Estimated by a model fitted to DFT

{"compound": "monoclinic HfO2", "space_group": "P21/c", "system": "interstitial Co next to interstitial Li", "method": "surrogate DFT-HSE06", "binding energy (positive if they attract) (Fermi level at the conduction band's bottom) [eV]": 0.25}